LiSrP in No. 29, temperature: 300 / ML-r2SCAN+rVV10 / isotopically pure average lattice thermal conductivity at 300 K (r2SCAN, BTE) 3.03 W/m·K
Ba7Ta2Nb4O21 in No. 166 / ML-HSE06 / estimated Eg 0.00 eV
Ba2SrIn2P4 in No. 12 / ML-r2SCAN+rVV10 / average electron effective mass 0.34 mₑ
Li4Ti4Cu2NiN5 in No. 99, (113) surface / ML-r2SCAN / r²SCAN adsorption energy of F -2.46 eV